Machine-learning estimates, not calculations

1. diamond cubic Si (Fd-3m), Te on Si's site next to interstitial Cu: surrogate HSE06 (remark: shallow levels aren't counted) +3/+2 level below the conduction band minimum 0.99 eV